crystal & space group & system & theory & remark & result \\
\hline
amorphous Al42Hf31Si27 oxynitride with 16% N & - & - & ML-r2SCAN+rVV10 & a learned potential made the glass & formation energy relative to the pure elements -2.95 eV/atom \\
amorphous ZrO$_2$–crystalline OsN interface, interfacial oxygen 7 nm⁻² & - & - & ML-r²SCAN & a learned potential made the glass; this method failed a lab check & metal gate effective work function 5.48 eV \\
K$_2$LaI$_5$ & Pnma & - & ML-r2SCAN and r2SCAN+rVV10 & - & total (electronic + ionic) dielectric constant 7.8 \\
BiSc$_{0.25}$Al$_{0.75}$O$_3$/NaTaO$_3$ heterojunction, coherently strained to (001)-oriented SrTiO$_3$ & - & - & an ML model of a dielectric-dependent hybrid with spin–orbit coupling & this method failed a lab check & valence band discontinuity ΔE$_v$ (positive if higher in BiAl$_{0.75}$Sc$_{0.25}$O$_3$) 0.98 eV \\
TiN (001) bonded to IrO$_2$ (110) & - & - & ML-r2SCAN+rVV10 & this method failed a lab check & interfacial work of separation 2.96 J m-2 \\
VCrFeSbO$_7$ & Pnma & - & ML-r²SCAN & - & predicted bandgap 0.54 eV \\
SrNd$_2$Ga$_2$O$_7$ & P2$_1$/c & - & ML-r2SCAN, quasi-harmonic to first order & - & α$_V$/3 at 300 K (r2SCAN) 8.9 10⁻⁶/K \\
LaAl$_{12}$O$_{19}$ & P6$_3$mc & (10-10) face & ML-r²SCAN & - & WF 3.44 eV \\
melt-quenched amorphous Si$_{0.48}$C$_{0.27}$Fe$_{0.25}$ (2.580 g/cc) & - & - & ML-r2SCAN+rVV10 & a learned potential made the glass & formation energy relative to the pure elements 0.23 eV/atom \\
CeNiGe2 & Cmcm & - & ML-GGA-PBEsol & - & bulk resistivity at room temperature 38.2 μΩ-cm \\
zirconium oxide & I4$_1$/amd & (100) face, from the bulk band edges & ML-HSE & - & E$_{vac}$ − E$_{VBM}$ 7.75 eV \\
Ti$_3$SnO$_8$ & Pm & titanium vacancy (VTi), in the growth that favours it most & ML-r2SCAN with HSE06 band edges & further charges may be stable & formation energy with the Fermi level at midgap 4.76 eV \\
Ba2RhNbO6 & P63/mmc & - & ML-r²SCAN & - & ε$_{inf}$ 6.08 \\
Al (100)/Zn$_2$SnO$_4$ (101) (Pnma) & - & - & ML-r2SCAN+rVV10 & this method failed a lab check & interfacial work of separation 1.94 J m-2 \\
Ga$_2$Si$_2$As$_2$TeSe & P3m1 & - & ML-r²SCAN & - & clamped-ion permittivity ε$_∞$ computed with the r2SCAN functional 9.0 \\
Sr2BiGeO6 & P21/c & - & ML-r²SCAN & - & Drude plasma energy ħΩ_p 2.25 eV \\
La$_2$YPt & Pnma & (010) face & ML-r²SCAN & - & WF 2.70 eV \\
Pt (001) bonded to Li$_3$PO$_4$ (010) & - & - & ML-r2SCAN+rVV10 with HSE06 band edges & - & n-type barrier height 4.92 eV \\
Mg$_2$Sc$_9$Co$_3$P$_8$O$_{40}$ & R-3 & (0001) face, from the bulk band edges & ML-HSE & - & E$_{vac}$ − E$_{VBM}$ 8.58 eV \\
gallium antimonate & Cm & - & ML-evGW0 & - & predicted bandgap 3.97 eV \\
Y$_3$Ta$_2$V$_2$Si$_3$C$_{12}$ & R3 & - & ML-r²SCAN & - & formation energy from the elements -0.34 eV/atom \\
In$_{0.4375}$Ga$_{0.5625}$As$_{0.9375}$Sb$_{0.0625}$/AlSb$_{0.875}$As$_{0.125}$ heterojunction, coherently strained to (001)-oriented AlP$_{0.125}$Sb$_{0.875}$ & - & - & ML-HSE06 with spin–orbit coupling & this method failed a lab check & conduction band discontinuity ΔE$_c$ (positive if higher in AlAs$_{0.125}$Sb$_{0.875}$) 1.25 eV \\
amorphous Si61W39 oxynitride with 32% N & - & - & ML-r2SCAN with HSE06's shift & a learned potential made the glass; this method failed a lab check & predicted E$_{Tauc}$ 3.53 eV \\
CsTaF6 & R-3 & F vacancy, in the growth that favours it most & ML-r2SCAN with HSE06 band edges & further charges may be stable & formation energy with the Fermi level at midgap -0.92 eV \\
amorphous SiO$_2$/HfO$_2$ stack with an oxide layer whose cations are 75% molybdenum and 25% zirconium & - & - & ML-r²SCAN & a learned potential made the glass; this method failed a lab check; the HfO2 is largely crystalline & gate threshold voltage shift -0.212 V \\
Cs$_2$Na$_3$TlO$_4$ & P2$_1$/c & - & ML-r²SCAN & without LO-TO splitting & highest phonon wavenumber at q = 0 (without LO–TO splitting) 503 cm^-1 \\
amorphous Al70Sr25Si5 oxynitride with 45% N & - & - & ML-r2SCAN+rVV10 & a learned potential made the glass & mass density 3.52 g/cm3 \\
LaTl2BH6F6 & P-1 & - & ML-r²SCAN & - & average electron effective mass 1.15 m_0 \\
CsGeICl$_2$ & Cm & - & ML-r2SCAN+rVV10 & - & average electron effective mass 0.252 m_0 \\
Al (100)/Sr$_2$SnS$_4$ (100) & - & - & ML-r2SCAN+rVV10 & this method failed a lab check & interfacial work of separation 0.61 J m-2 \\
amorphous Ge18Sb6Te57Se19 & - & - & ML-HSE & a learned potential made the glass & predicted E$_{gap}$ (excl. tail states) 1.43 eV \\
YNi2Al2C & P4/mmm & - & ML-r²SCAN & - & K$_0$ 147 GPa \\